Compound  Space group  Theory  Interband contribution to ε2 at 0.75 eV
rhombohedral Y4HfRu2  R-3m  ML-DFT (r2SCAN)  35
orthorhombic Y2Ni3  Cmce  ML-DFT (r2SCAN)  49
orthorhombic Zr4MnNbCN  Amm2  ML-DFT (r2SCAN)  42
trigonal Sr2ZnGaIr2Pt4  P3m1  ML-DFT (r2SCAN)  39
orthorhombic Zr4Pt3Si  Pmmm  ML-DFT (r2SCAN)  55
cubic ScInNiFe  F-43m  ML-DFT (r2SCAN)  50
BaInPdBrCl  P-3c1  ML-DFT (r2SCAN)  3.3
orthorhombic Li8YSc4ZnGe8  Immm  ML-DFT (r2SCAN)  25
tetragonal Ti2Fe2Y2InGa  P-4m2  ML-DFT (r2SCAN)  39
orthorhombic Sr3Ca8Ge3  Immm  ML-DFT (r2SCAN)  27
monoclinic In17Cu6Au5Se31  Cm  ML-r²SCAN+rVV10  3.2
orthorhombic CoAgAl  Pnma  ML-DFT (r2SCAN)  45
V4GaIn  P4/mmm  ML-DFT (r2SCAN)  22
Ti3Ni2Ca7  Cmmm  ML-DFT (r2SCAN)  40
hexagonal CaLaPt4Cu2  P-6m2  ML-DFT (r2SCAN)  51
AlZn3In3Ga2  C2/m  ML-DFT (r2SCAN)  111
orthorhombic TaW14Mo  Cmmm  ML-DFT (r2SCAN)  21
Hf2V5Co3GeB4  Cmmm  ML-DFT (r2SCAN)  43
tetragonal Cd4PtSb2  P4/mmm  ML-DFT (r2SCAN)  17
triclinic Hf7S12  P-1  ML-r²SCAN+rVV10  10
orthorhombic RuTiO4  Cmmm  ML-DFT (r2SCAN)  2.7
Ba2PtAgC  P4/mmm  ML-DFT (r2SCAN)  7
rhombohedral Nb4AuN2F  R-3m  ML-DFT (r2SCAN)  50
Li6Tm3Tl9Rh2  P-6  ML-DFT (r2SCAN)  56
hexagonal BaSc2Ga6  P6/mmm  ML-DFT (r2SCAN)  23
tetragonal MgTiZn6  P4/mmm  ML-DFT (r2SCAN)  44
monoclinic Ti4CTe5  C2/m  ML-r²SCAN+rVV10  25
tetragonal Hf4MnFe3  P4/mmm  ML-DFT (r2SCAN)  31
tetragonal CaZr4Mo5  P4/mmm  ML-DFT (r2SCAN)  59
SrPdCu2Si  Imm2  ML-DFT (r2SCAN)  32
orthorhombic Pt2Cu3Au3  Pmmm  ML-DFT (r2SCAN)  30
Y2Ni12Si7  Pc  ML-DFT (r2SCAN)  56